Properties predicted by machine learning for real and hypothetical materials (not simulated directly):

YMo2SbO9 in C2/c, V on Mo's site | ML-DD-RSH-CAM (remark: further charges may be stable) | transition level above valence band (0/-1) 2.36 eV
9R perovskite barium metasilicate, substitutional S impurity at the O site | ML-HSE06 (remark: further charges may be stable) | transition level above valence band (0/-1) 4.82 eV
CdGa$_4$As$_4$S in R3m, substitutional Mn impurity at the Ga site | ML-r²SCAN with HSE06 band edges (remark: further charges may be stable) | transition level above valence band (0/-1) 0.23 eV
KNaMg2P2 in P4mm, Si on P's site | ML-HSE06 (remark: further charges may be stable) | transition level above valence band (0/-1) 0.91 eV
AuSF in R$\bar{3}$, F antisite on the S site | ML-HSE06 (remark: further charges may be stable) | transition level above valence band (0/-1) 2.01 eV
HgPbP$_{14}$ in Pnma, substitutional Ge impurity at the P site | ML-r²SCAN with HSE06 band edges (remark: further charges may be stable) | transition level above valence band (0/-1) 0.63 eV
MgZn$_3$TeS$_3$ in R3m, vacant Zn site | ML-r²SCAN with HSE06 band edges (remark: further charges may be stable) | transition level above valence band (0/-1) 0.34 eV
Si$_3$P$_4$ in P$\bar{4}$3m, substitutional C impurity at the Si site | ML-r²SCAN with HSE06 band edges (remark: further charges may be stable) | transition level above valence band (0/-1) 1.09 eV
germanium disulfide in Fdd2, substitutional Fe impurity at the Ge site | ML-r²SCAN+rVV10 with HSE06 band edges (remark: further charges may be stable) | transition level above valence band (0/-1) 1.44 eV
double perovskite Sr$_2$DyNbO$_6$, substitutional vanadium impurity at the Nb site | ML-r²SCAN with HSE06 band edges (remark: further charges may be stable; 4f levels left out) | transition level above valence band (0/-1) 3.07 eV
molybdenum diselenide in R3m, substitutional Nb impurity at the Mo site | ML-HSE06 (remark: further charges may be stable) | transition level above valence band (0/-1) 0.07 eV
Cu2CdGeTeSe3 in Cm, Pt on Cd's site | ML-HSE06 (remark: further charges may be stable) | transition level above valence band (0/-1) 0.49 eV
CaMo$_4$O$_8$(PO$_4$)$_2$ in I$\bar{4}$2m, substitutional Pr impurity at the Ca site | ML-HSE06 (remark: further charges may be stable; 4f levels left out) | transition level above valence band (0/-1) 2.96 eV
hafnium oxydifluoride in Pca2$_1$, vacant O site | ML-HSE06 (remark: further charges may be stable) | transition level above valence band (0/-1) 6.45 eV
SnAs$_2$ in Pbam, H interstitial | ML-r²SCAN+rVV10 with HSE06 band edges (remark: further charges may be stable) | transition level above valence band (0/-1) 0.80 eV
MgZnSe2 in Cm, Se vacancy | ML-DD-RSH-CAM (remark: further charges may be stable) | transition level above valence band (0/-1) 3.42 eV
indium gallium zinc oxide in R3m, substitutional Li impurity at the Zn site | ML-DD-RSH-CAM (remark: further charges may be stable) | transition level above valence band (0/-1) 1.86 eV
BaIn2O4 in P21/c, K on Ba's site | ML-DD-RSH-CAM (remark: further charges may be stable) | transition level above valence band (0/-1) 1.49 eV
NiMoO$_4$·H$_2$O in P$\bar{1}$, substitutional Li impurity at the Ni site | ML-r²SCAN with HSE06 band edges (remark: further charges may be stable) | transition level above valence band (0/-1) 1.37 eV
M-type holmium tantalate, substitutional Cl impurity at the O site | ML-HSE06 (remark: further charges may be stable; 4f levels left out) | transition level above valence band (0/-1) 4.79 eV
Cu2CdGeSe4 in I-42m, N on Se's site | ML-DD-RSH-CAM (remark: further charges may be stable) | transition level above valence band (0/-1) 0.63 eV
RbHf$_2$(AsO$_4$)$_3$ in R$\bar{3}$c, vacant Rb site | ML-r²SCAN with HSE06 band edges (remark: further charges may be stable) | transition level above valence band (0/-1) 1.34 eV
BiSb$_3$Te$_6$ in Cm, substitutional N impurity at the Te site | ML-HSE06 (remark: further charges may be stable) | transition level above valence band (0/-1) 0.00 eV
BaNa$_2$SnO$_4$ in I222, vacant Na site | ML-HSE06 (remark: further charges may be stable) | transition level above valence band (0/-1) 0.85 eV
SbAsO$_3$ in P2$_1$/c, substitutional Si impurity at the As site | ML-HSE06 (remark: further charges may be stable) | transition level above valence band (0/-1) 2.52 eV
Mg$_2$P$_2$Se$_6$ in R$\bar{3}$, substitutional As impurity at the Se site | ML-HSE06 (remark: further charges may be stable) | transition level above valence band (0/-1) 1.22 eV
LaMg$_2$NbN$_4$ in Pmn2$_1$, substitutional Se impurity at the N site | ML-HSE06 (remark: further charges may be stable) | transition level above valence band (0/-1) 3.21 eV
SrCaP$_2$ in P$\bar{6}$2m, substitutional C impurity at the P site | ML-HSE06 (remark: further charges may be stable) | transition level above valence band (0/-1) 1.01 eV
KLiMgTe$_2$ in P2/m, vacant Te site | ML-r²SCAN with HSE06 band edges (remark: further charges may be stable) | transition level above valence band (0/-1) 2.99 eV
ZnZrTa$_2$O$_8$ in P2, vacant Ta site | ML-r²SCAN with HSE06 band edges (remark: further charges may be stable) | transition level above valence band (0/-1) 1.78 eV
Cd$_2$MoSe$_2$S$_2$ in Cmce, vacant Mo site | ML-r²SCAN+rVV10 with HSE06 band edges (remark: further charges may be stable) | transition level above valence band (0/-1) 0.57 eV
AgMg$_2$AlSe$_4$ in I$\bar{4}$2m, substitutional Co impurity at the Mg site | ML-r²SCAN+rVV10 with HSE06 band edges (remark: further charges may be stable) | transition level above valence band (0/-1) 2.65 eV